Approximate values from a learned model for materials that may not exist (not first-principles results).

| Crystal | Functional | Remark | Work of separation [J/m²] |
|---|---|---|---|
| P-6m2 ZrTe(11-20) on P63/mmc Lu(0001), fit 2 | ML-r²SCAN+rVV10 | this method failed a lab check | 2.4 |
| cubic barium fluoride (110)/tetragonal copper indium sulfide (110) stack, lattice match 2 | ML-r²SCAN+rVV10 | this method failed a lab check | 0.6 |
| cubic aluminum arsenide (100)/cubic SiC2N4 (100) stack | ML-r²SCAN+rVV10 | this method failed a lab check | 1.4 |
| orthorhombic strontium stannate (010)/rhombohedral Bi2Te2S (0001) stack | ML-r²SCAN+rVV10 | this method failed a lab check | 0.5 |
| orthorhombic Y3Ge4 (001)/cubic lithium antimonide (110) stack, lattice match 2 | ML-r²SCAN+rVV10 | this method failed a lab check | 1.1 |
| tetragonal magnesium fluoride (110)/γ′-Cu3Al (100) stack | ML-r²SCAN+rVV10 | this method failed a lab check | 0.7 |
| trigonal Ho2O2Se (0001)/rhombohedral Ge4As2Te7 (0001) stack | ML-r²SCAN+rVV10 | this method failed a lab check | 0.3 |
| tetragonal iron palladium (100)/cubic platinum diphosphide (110) stack | ML-r²SCAN+rVV10 | this method failed a lab check | 3.2 |
| cubic cobalt aluminide (110)/cubic beryllium sulfide (110) stack | ML-r²SCAN+rVV10 | this method failed a lab check | 1.1 |
| ferroelectric orthorhombic zirconia (100)/kesterite CZTS (001) stack, lattice match 2 | ML-r²SCAN+rVV10 | this method failed a lab check | 1.0 |
| δ-Ni2Si (101)/tetragonal neodymium oxybromide (001) stack | ML-r²SCAN+rVV10 | this method failed a lab check | 0.4 |
| cubic ruthenium aluminide (110)/zircon-type hafnium silicate (101) stack | ML-r²SCAN+rVV10 | this method failed a lab check | 1.4 |
| cubic cadmium telluride (110)/tetragonal lead titanate (100) stack | ML-r²SCAN+rVV10 | this method failed a lab check | 0.4 |
| cubic Mo3Ga (100)/cubic MgAu (100) stack | ML-r²SCAN+rVV10 | this method failed a lab check | 3.0 |
| cubic SrTl (110)/hexagonal SrAgP (10-10) stack | ML-r²SCAN+rVV10 | this method failed a lab check | 1.1 |
| bcc niobium (100)/tetragonal tin (100) stack | ML-r²SCAN+rVV10 | this method failed a lab check | 3.1 |
| M-LiTa3O8 (110)/rhombohedral MgPdF6 (21-3-2) stack | ML-r²SCAN+rVV10 | this method failed a lab check | 0.9 |
| tetragonal bismuth oxyfluoride (001)/ferroelectric orthorhombic zirconia (100) stack, lattice match 2 | ML-r²SCAN+rVV10 | this method failed a lab check | 1.3 |
| chalcopyrite CuBS2 (110)/orthorhombic ScAlN2 (100) [wurtzite (11-20)] stack | ML-r²SCAN+rVV10 | this method failed a lab check | 1.2 |
| rhombohedral LiPb (01-12)/tetragonal tungsten trioxide (001) stack | ML-r²SCAN+rVV10 | this method failed a lab check | 1.5 |
| cubic yttrium oxide (110)/tetragonal tin dioxide (100) stack | ML-r²SCAN+rVV10 | this method failed a lab check | 1.3 |
| B1 sodium iodide (100)/hexagonal Nb3Te4 (10-10) stack | ML-r²SCAN+rVV10 | this method failed a lab check | 0.4 |
| R-3c CaCO3(10-14) on F-43m AlP(110) | ML-r²SCAN+rVV10 | this method failed a lab check | 1.0 |
| tetragonal BaCu2O2 (100)/rhombohedral gallium oxide (01-12) stack | ML-r²SCAN+rVV10 | this method failed a lab check | 1.6 |